# ML estimates for possibly hypothetical materials (not simulated directly)

According to ML-r2SCAN meta-GGA, Zr2V5Co3Si2C3 (C2/c) has a shear modulus of 129 GPa.

At the ML-r2SCAN meta-GGA level, Ba2Cu3O6 (P42212) shows a shear modulus of 25.2 GPa.

According to ML-r2SCAN meta-GGA, LaYMo2Au4 (I4/mmm) has a shear modulus of 36.6 GPa.

At the ML-r2SCAN+U level, ZrMnIn2Fe2CuO10 (R3) shows a shear modulus of 61 GPa.

According to ML-r2SCAN+rVV10, Cs4AgIBr2 (P2/m) has a shear modulus of 4.83 GPa.

According to ML-r2SCAN meta-GGA, Ba2Ta13NiSn6Pd4 (P-4m2) has a shear modulus of 34.3 GPa.

According to ML-r2SCAN+U, V13C16 (I-42m) has a shear modulus of 193 GPa.

At the ML-r2SCAN meta-GGA level, Mg3ZnGa2 (Cmmm) shows a shear modulus of 25.2 GPa.

At the ML-r2SCAN+rVV10 level, Rb3Zn4AlF12 (P21) shows a shear modulus of 25.7 GPa.

According to ML-r2SCAN meta-GGA, MgRhGa6 (P4/mmm) has a shear modulus of 21.3 GPa.

According to ML-r2SCAN+rVV10, Ba3YAlGeTe8 (P21/m) has a shear modulus of 14.0 GPa.

At the ML-r2SCAN+rVV10 level, Cd4InAl7O16 (Pmc21) shows a shear modulus of 78 GPa.